# ML estimates for materials that may not exist (not first-principles results)

1. Ccce AuSn4(001) on P3121 B2O3(01-11): ML-r2SCAN+rVV10 with HSE06 band edges (remark: this method failed a lab check) Φ_Bn 3.00 eV
2. SrₓPb₁₋ₓSnO₃ (x = 0.5)/Ba₀.₅Ca₀.₅Sn₀.₇₅Ti₀.₂₅O₃ interface (substrate: SrTiO₃(001)): an ML model of a dielectric-dependent hybrid with spin–orbit coupling (remark: this method failed a lab check) valence band offset of Sr₀.₅Pb₀.₅SnO₃ with respect to Ba₀.₅Ca₀.₅Sn₀.₇₅Ti₀.₂₅O₃ 1.16 eV
3. stack of two CeSbS₄ monolayers: ML-r2SCAN+rVV10 (remark: this method failed a lab check) work of separation W_sep 0.313 J/m^2
4. Al₄NdNi in P3₂21, (101̄1) surface: ML-r2SCAN electron work function 3.81 eV
5. Zr₀.₈₈Co₀.₀₇B₀.₀₅ amorphous alloy: ML-r2SCAN (remark: a learned potential made the glass; the modulus is about 15% above a fully relaxed glass's) Young's modulus 67 GPa
6. Zn₀.₃₇₅Cd₀.₆₂₅S₀.₀₆₂₅Se₀.₉₃₇₅/In₀.₂₅Al₀.₇₅As₀.₅₆₂₅Sb₀.₄₃₇₅ interface (substrate: InAs(001)): ML-HSE06 with spin–orbit coupling (remark: this method failed a lab check) conduction band offset of In₀.₂₅Al₀.₇₅As₀.₅₆₂₅Sb₀.₄₃₇₅ with respect to Zn₀.₃₇₅Cd₀.₆₂₅S₀.₀₆₂₅Se₀.₉₃₇₅ 0.83 eV
7. KAu2Cd4 in I4/mmm, neutral Cd vacancy, Cd-rich: ML-r2SCAN E_form 0.44 eV
8. amorphous Al0.6B0.4O1.5 on monolayer MoS2: ML-r2SCAN with hybrid band edges (remark: a learned potential made the glass; this method failed a lab check) conduction band offset (Al₀.₆B₀.₄O₁.₅ relative to MoS₂) 2.68 eV
9. In3GaO6 in R-3, Cr on In's site: ML-DD-RSH-CAM (remark: further charges may be stable) (1+/0) CTL above the VBM 1.66 eV
10. FeMnO₄Y in P2₁/c, (101) surface: ML-r2SCAN E_vac − E_VBM 4.11 eV
11. InSeY₃ in Pnma: ML-r2SCAN+rVV10 shear modulus G 36.2 GPa
12. Bi₄O₁₁Ta₂ in P1̄, tungsten at the tantalum position (W(Ta)): ML-HSE06 (remark: further charges may be stable) (1+/0) CTL above the VBM 2.97 eV